Machine-learning estimates, not calculations

compound  symmetry  system  theory  remark  result
h-BN  P63/mmc  O_i interstitial beside substitutional La on the B sublattice  estimated HSE06  shallow levels aren't counted  (-1/-2) level measured from the valence band maximum 3.98 eV
alpha-quartz SiO2  P3221  Li atom occupying a Si site next to a S_O substitution  estimated HSE06  shallow levels aren't counted  thermodynamic charge transition level (0/-1) from the valence band 2.79 eV
bixbyite Y2O3  -  Zn on Y's site next to Zr on Y's site  ML-estimated HSE06  shallow levels aren't counted  +1/0 thermodynamic level (from VBM) 0.87 eV
4H-SiC  P63mc  vanadium (V, which isn't a vacancy) on Si's site next to interstitial Be  ML-estimated HSE06 hybrid DFT  shallow levels aren't counted  transition level above valence band (+2/+1) 0.71 eV
2H-WSe2  P63/mmc  one C atom in place of a host Se atom as a nearest neighbour of Ta at a site normally held by W  ML-HSE06  shallow levels aren't counted  (-1/-2) level measured from the valence band maximum 1.09 eV
alpha-CaF2  -  Be_Ca-Cl_F pair  surrogate HSE06  shallow levels aren't counted  ε(+2/+1) referenced to the valence band edge 1.44 eV
beta-Si3N4  -  nearest-neighbour pair of the Zr-on-Si substitution and interstitial Be  ML-predicted HSE06  shallow levels aren't counted  ε(0/-1) referenced to the valence band edge 4.68 eV
ZB GaAs  -  complex of substitutional sulfur on the arsenic sublattice and a Cl_i interstitial  estimated HSE06  shallow levels aren't counted  transition level above valence band (+2/0) 0.34 eV
zinc-blende SiGe  -  Si monovacancy immediately neighbouring the Al-on-Ge substitution, an ordered alloy  ML-estimated HSE06  shallow levels aren't counted  thermodynamic +1/0 level above the valence band 0.1 eV
rock-salt MgO  -  F on O's site next to Se on O's site  ML-estimated HSE06  shallow levels aren't counted  location of ε(+3/+2) above the valence band edge 0.42 eV
alpha-Al2O3  R-3c  substitutional Be on the Al sublattice next to interstitial H  estimated HSE06  shallow levels aren't counted  0/-2 level, VBM-referenced 6.25 eV
argutite (GeO2)  -  Sb occupying one Ge site directly beside substitutional P on the O site  ML-HSE06  shallow levels aren't counted  position of the +1/0 level above the VBM 1.69 eV
β-Ga2O3  C2/m  Ga on O's site next to Sn on Ga's site  ML-predicted HSE06  shallow levels aren't counted  +4/+2 ionization level above the VBM 2.11 eV
HfO2  Pca21  nearest-neighbour pair of a single W atom replacing Hf and La at a site normally held by Hf  ML-predicted HSE06  shallow levels aren't counted  transition level above valence band (-2/-4) 5.22 eV
Si  -  complex formed by the vanadium interstitial and Ni at a substitutional site  estimated HSE  shallow levels aren't counted  (0/1-) level relative to the valence band maximum 0.94 eV
2H-WS2  P63/mmc  Li replacing a W atom paired with Te substituting for S  ML-predicted HSE06  shallow levels aren't counted  0/-1 thermodynamic level (from VBM) 0.31 eV